Approximate values from a learned model for possibly hypothetical materials (not first-principles results)

[ML-r²SCAN] Nb3 O22 S4 V1 in P2: electronic permittivity by r2SCAN = 3.59
[ML-PBE0] Ba1 In2 O10 Si3 in P21/m, Al_In defect (remark: further charges may be stable): transition level above valence band (0/-1) = 5.64 eV